Estimates from a network trained on simulations for materials that may not exist (not first-principles results):

Co4Ag3Zn (I4/mmm) by ML-r²SCAN → Poisson ratio 0.354
BaAlF5 (C2/c) by ML-r²SCAN → Poisson ratio 0.345
LuBi2In (Fm-3m) by ML-r²SCAN → Poisson ratio 0.364
C18H16SnN6O2S2 (P-1) by ML-r2SCAN+rVV10 → Poisson ratio 0.316
Ca3IrSi3 (Cmcm) by ML-r²SCAN → Poisson ratio 0.232
Sr6In4SbAsPd12 (P-3m1) by ML-r²SCAN → Poisson ratio 0.341
PtY2 (Fm-3m) by ML-r²SCAN → Poisson ratio 0.387
Y2AgPt3 (P4mm) by ML-r²SCAN → Poisson ratio 0.346
SrLa2YTe4 (P2/m) by ML-r2SCAN+rVV10 → Poisson ratio 0.289
Y6V6RuO26 (P4_2/nmc) by ML-r²SCAN → Poisson ratio 0.325
Al2Se2IBr (Cm) by ML-r2SCAN+rVV10 → Poisson ratio 0.251
Ti3Ir2Pd3 (P-62m) by ML-r²SCAN → Poisson ratio 0.340
Nd3Y2Zn4Pd12 (P4/mmm) by ML-r²SCAN → Poisson ratio 0.341
Y3ScS6 (P2_1/m) by ML-r2SCAN+rVV10 → Poisson ratio 0.292
NbMoAs4 (Cm) by ML-r²SCAN → Poisson ratio 0.225
PdMn8 (I4/mmm) by ML-r²SCAN → Poisson ratio 0.239
Mg2Pd9Zn (P4/mmm) by ML-r²SCAN → Poisson ratio 0.381
C12H14CuN4O4 (Fdd2) by ML-r2SCAN+rVV10 → Poisson ratio 0.333
Cr3Ga4Cu6Si3Se22 (P2_1) by ML-r²SCAN → Poisson ratio 0.273
TlSn2(VO4)3 (R-3c) by ML-r²SCAN → Poisson ratio 0.321
PbAsO(PO4) (P-1) by ML-r²SCAN → Poisson ratio 0.265
Sc2GeIr2 (Immm) by ML-r²SCAN → Poisson ratio 0.361
BaBe2Sn2O7 (Pnma) by ML-r²SCAN → Poisson ratio 0.261
SrTiTeO6 (P312) by ML-r²SCAN → Poisson ratio 0.300